{"compound": "SrMg2Ag6Au6", "space_group": "P-1", "method": "ML-r2SCAN", "spectral reflectance R(λ) at 450 nm [%]": 66.6}